According to ML-r²SCAN, Sr2SiO4 (space group C2/c, no. 15) has an electron band mass of 0.46 m_0.
According to ML-r2SCAN+rVV10, C9H10V2O5 (space group P-1) has an electron band mass of 14.4 m_0.